However they are worded, all statements below give machine-learned estimates of the named method's results, not calculations or measurements. Some random noise has been added.

Modelling CrB-structured NbB(111) covered first with Cl at a dose of 9.7e14 cm^-2 and then with Tl(0001) (remark: not checked against measurements) with estimated r2SCAN meta-GGA, one finds that the relaxed adhesion energy (work per area to split the interface, minimized over which surface keeps the impurity) is 0.29 J/m².
Method: estimated r2SCAN meta-GGA; property: best-site segregation energy (interface minus semiconductor interior); structure: an extra Cl atom between lattice sites at the buried interface of LaGa2-covered Si(001) (remark: an idealized interface); value: -3.6 eV.
Estimated r²SCAN+rVV10 predicts the relaxed work of separation (impurity left on the energetically preferred surface) for the Re(0001)-on-Hf-terminated orthorhombic perovskite-structured SrHfO3(010) interface carrying H at a dose of 1.3e15 cm^-2 (remark: this method failed a lab check: a work of adhesion's change between two substrates) to be 0.4 J/m².
When the first-neighbour pair formed by Li substituting for Mo and N substituting for Se in monolayer MoSe2 is treated with estimated HSE06 hybrid DFT, the defect-pair binding energy (all species neutral, positive for attraction) is 0.7 eV.
Going by estimated HSE06 hybrid DFT, the Eb (neutral defects, positive = bound) for the selenium–zinc complex (Se_O–Zn_i) in cubic yttrium oxide should be about 1.0 eV.
For a system consisting of a vacancy of Se next to Li on W's site in 2H-WSe2 (P63/mmc), the estimated HSE06 hybrid DFT complex binding energy (positive if bound) for neutral pair from neutral constituents is 1.4 eV.
Here the bulk-to-interface transfer energy (dopant energy at the best interface site minus that in the semiconductor) for the Ru interstitial located at the Si(111)/K (bcc) boundary (remark: an idealized interface) is given by estimated r2SCAN meta-GGA as about -1.0 eV.
Our estimated HSE06 hybrid DFT estimate of the binding energy (positive if they attract) (between neutral defects) for interstitial zirconium complexed with silver incorporated on the silicon sublattice (Zr_i–Ag_Si) in zincblende SiC is 4.94 eV.
System: one Te atom in place of a host Si atom located at the Si(001)/TaPt2 (relaxed from COD 1523693) boundary (remark: an idealized interface); functional: estimated r2SCAN meta-GGA; segregation energy (final minus initial energy as the dopant leaves the semiconductor interior for the best interface site): -1.6 eV.
